# Surrogate-model predictions (not simulated directly)

ML-r2SCAN+rVV10 with HSE06 band edges run on Pbam Y4C5(010) on Aem2 Bi2TeO5(100) (remark: this method failed a lab check) finished: Schottky barrier height for electrons = 0.68 eV
ML-HSE run on SrCo₂N₂ (Ibam, orthorhombic) finished: estimated electronic band gap = 1.21 eV
ML-r2SCAN+rVV10 run on bilayer MgPTe3 (remark: this method failed a lab check) finished: W_sep = 0.247 J/m^2
ML-HSE run on NaCr(AsO₄)₂ (R3, rhombohedral) finished: high-frequency dielectric constant = 4.21